Surrogate-model predictions for possibly hypothetical materials.

Compound & Symmetry & System & Functional & Remark & Transition level below conduction band (+1/0) [eV] \\
\hline
Cd3SeS2 & Fdd2 & Li on Cd's site & ML-r²SCAN+rVV10 with HSE06 band edges & further charges may be stable & 1.76 \\
MgSnN$_{2}$ (magnesium tin nitride) & I$\bar{4}$2d & point defect O$_{N}$ & ML-r²SCAN with HSE06 band edges & further charges may be stable & 0.00 \\
Lu$_{2}$Ti$_{4}$O$_{11}$ & C2/c & point defect Zr$_{Lu}$ & ML-r²SCAN with HSE06 band edges & further charges may be stable & 0.58 \\
CdSe & F-43m & In on Cd's site & ML-r²SCAN+rVV10 with HSE06 band edges & further charges may be stable & 0.00 \\